Wherever a method is named below, the value is a machine-learned estimate of what it would give, not a calculation or measurement. Some random noise has been added.

Turning to the Ta-Zr pair (Taᵢ–Zr_Si) in zinc-blende Si₀.₅Ge₀.₅ (ordered mixed crystal), the ML-predicted HSE06 pair binding energy (> 0 is attractive) for neutral pair from neutral constituents amounts to 1.5 eV.
The pairing energy (positive = bound) for neutral pair from neutral constituents obtained with ML-predicted HSE06 for chlorine in an interstitial position neighboring fluorine in an interstitial position in diamond cubic Si (#227) is 0.7 eV.
For the binding energy Eb (neutral pair from neutral constituents, isolated defects minus complex) for the Bi-Ca pair (Bi_Ge–Ca_Ge) in diamond-cubic germanium, the ML-predicted HSE06 value is 2.2 eV.
Modelling Cr on Si's site next to interstitial Co in zinc-blende SiGe (F-43m, an ordered alloy) with ML-predicted HSE06, one finds that the binding energy (positive if they attract) (between neutral defects) is 1.9 eV.
Property: pair binding energy (neutral defects, > 0 is attractive); system: Cu on Ge's site next to interstitial B in zinc-blende SiGe (F-43m, an ordered alloy); ML-predicted HSE06 value: 3.2 eV.
In ML-predicted HSE06, the pair binding energy (neutral defects, energy released on pairing) associated with H on Ge's site next to interstitial F in zinc-blende SiGe (F-43m, an ordered alloy) is about 2.4 eV.
The binding energy (positive if they attract) (between neutral defects) for a nearest-neighbor O$_{i}$–Mn$_{i}$ pair in elemental silicon-I, according to ML-predicted HSE06, is 0.6 eV.
Checked the ML-predicted HSE06 E_bind (neutral defects, positive = bound) for Sc on Si's site next to interstitial Pt in diamond cubic Si (Fd-3m) and got 3.05 eV.
Q: What is the ML-predicted HSE06 binding energy (positive if they attract) (between neutral defects) for a zirconium interstitial defect complexed with substitutional rhenium on the germanium site in zinc-blende SiGe (chemically ordered alloy)? A: 2.18 eV.
